Estimates for ideal, clean interfaces

tetragonal Ta$_{2}$Se(001)/rhombohedral AlF$_{3}$(10$\bar{1}$4) interface by ML-estimated r2SCAN+rVV10 (remark: this method failed a lab check: work of separation) -> work of separation W$_{sep}$ 0.3 J m⁻²
hexagonal Pt$_{2}$B(0001)/monoclinic Ga$_{2}$Se$_{3}$(010) interface by ML-estimated r2SCAN+rVV10 (remark: this method failed a lab check: work of separation) -> work of separation W$_{sep}$ 1.7 J m⁻²
interface between La(111) and TiSi$_{2}$(001) (C54 type) by ML-estimated r2SCAN+rVV10 (remark: this method has passed no lab check, and failed one on pairs that react) -> work of separation W$_{sep}$ 2.6 J m⁻²
C15 ZrW$_{2}$(100)/tetragonal BiOF(001) interface by ML-estimated r2SCAN+rVV10 (remark: this method failed a lab check: work of separation) -> work of separation W$_{sep}$ 1.4 J m⁻²
interface between Ag(001) and wurtzite-type BeO(10$\bar{1}$0) by ML-estimated r2SCAN+rVV10 (remark: this method failed a lab check: a work of adhesion's change between two substrates) -> work of separation W$_{sep}$ 0.6 J m⁻²
trigonal Sc$_{2}$C(0001)/tetragonal Ti$_{4}$O$_{5}$(101) interface by ML-estimated r2SCAN+rVV10 -> work of separation W$_{sep}$ 2.7 J m⁻²
interface between W(110) and FeB-type HfSi(210) by ML-estimated r2SCAN+rVV10 (remark: this method has passed no lab check, and failed one on pairs that react) -> work of separation W$_{sep}$ 4.3 J m⁻²
Cmc21 MoP2(010) on Pm-3m YAg(100) by ML-estimated r2SCAN+rVV10 -> work of separation W$_{sep}$ 3.3 J m⁻²
hexagonal Tm(10$\bar{1}$1)/tetragonal CuMnAs(100) interface by ML-estimated r2SCAN+rVV10 -> work of separation W$_{sep}$ 2.9 J m⁻²
cubic ZrIr$_{3}$(100)/rutile IrO$_{2}$(110) interface by ML-estimated r2SCAN+rVV10 -> work of separation W$_{sep}$ 3.9 J m⁻²
Fm-3m CaO(100) on Pnma SrIn2O4(001) by ML-estimated r2SCAN+rVV10 -> work of separation W$_{sep}$ 1.3 J m⁻²
MAX-phase Zr$_{2}$InN(0001)/orthorhombic FeP$_{2}$(001) interface by ML-estimated r2SCAN+rVV10 (remark: this method failed a lab check: work of separation) -> work of separation W$_{sep}$ 4.3 J m⁻²
rhombohedral KLaTe$_{2}$(10$\bar{1}$4)/cubic RuSi(100) interface by ML-estimated r2SCAN+rVV10 -> work of separation W$_{sep}$ 1.4 J m⁻²
tetragonal Hf$_{2}$Si(101)/cubic PbSe(100) interface by ML-estimated r2SCAN+rVV10 (remark: this method failed a lab check: work of separation) -> work of separation W$_{sep}$ 1.9 J m⁻²
I41/amd ZrSiO4(100) on P-3m1 MgAl2C2(0001) by ML-estimated r2SCAN+rVV10 -> work of separation W$_{sep}$ 1.3 J m⁻²
fcc Pb(110)/rhombohedral BaNiF$_{6}$(11$\bar{2}$0) interface by ML-estimated r2SCAN+rVV10 (remark: this method failed a lab check: work of separation) -> work of separation W$_{sep}$ 1.6 J m⁻²
Fm-3m SnTe(110) on F-43m TbNiSb(110) by ML-estimated r2SCAN+rVV10 -> work of separation W$_{sep}$ 1.5 J m⁻²
Fm-3m Rh(110) on R-3m RbTmS2(10-11) by ML-estimated r2SCAN+rVV10 (remark: this method failed a lab check: work of separation) -> work of separation W$_{sep}$ 1.5 J m⁻²
γ′-Cu$_{3}$Al(021)/tetragonal Hf$_{2}$Ge(211) interface by ML-estimated r2SCAN+rVV10 -> work of separation W$_{sep}$ 3.3 J m⁻²
cubic CoSi$_{2}$(111)/cubic LaSn$_{3}$(111) interface by ML-estimated r2SCAN+rVV10 -> work of separation W$_{sep}$ 2.2 J m⁻²
cubic V$_{3}$Sn(111)/cubic Co$_{2}$MnSi(111) interface by ML-estimated r2SCAN+rVV10 -> work of separation W$_{sep}$ 5.4 J m⁻²
tetragonal PbTiO$_{3}$(100)/trigonal MgI$_{2}$(01$\bar{1}$1) interface by ML-estimated r2SCAN+rVV10 -> work of separation W$_{sep}$ 0.7 J m⁻²
fcc Ag(100)/tetragonal TaAs(001) interface by ML-estimated r2SCAN+rVV10 -> work of separation W$_{sep}$ 2.7 J m⁻²
tetragonal Ni$_{3}$P(100)/cubic CoSi(100) interface by ML-estimated r2SCAN+rVV10 -> work of separation W$_{sep}$ 3.6 J m⁻²
CdSb-type ZnAs(100)/tetragonal SrWO$_{4}$(101) interface by ML-estimated r2SCAN+rVV10 -> work of separation W$_{sep}$ 0.4 J m⁻²
rhombohedral KPrO$_{2}$(10$\bar{1}$4)/rhombohedral MgCN$_{2}$(01$\bar{1}$2) interface by ML-estimated r2SCAN+rVV10 -> work of separation W$_{sep}$ 0.7 J m⁻²
cubic YB$_{12}$(110)/wolframite InNbO$_{4}$(110) interface by ML-estimated r2SCAN+rVV10 (remark: this method failed a lab check: work of separation) -> work of separation W$_{sep}$ 2.4 J m⁻²
I41/amd Mo2N(101) on Fm-3m Ir(110) by ML-estimated r2SCAN+rVV10 -> work of separation W$_{sep}$ 6 J m⁻²
L21 Co$_{2}$FeAl(110)/antiperovskite Ti$_{3}$AlN(100) interface by ML-estimated r2SCAN+rVV10 -> work of separation W$_{sep}$ 3.7 J m⁻²
B2 TiTc(100)/rutile IrO$_{2}$(110) interface by ML-estimated r2SCAN+rVV10 -> work of separation W$_{sep}$ 6.1 J m⁻²
monoclinic Hf$_{2}$Te(100)/rhombohedral NaLuS$_{2}$(0001) interface by ML-estimated r2SCAN+rVV10 (remark: this method failed a lab check: work of separation) -> work of separation W$_{sep}$ 0.5 J m⁻²
Pmc21 AlGaN2(010) [wurtzite (10-10)] on P63/mmc K3Sb(0001) by ML-estimated r2SCAN+rVV10 -> work of separation W$_{sep}$ 1.1 J m⁻²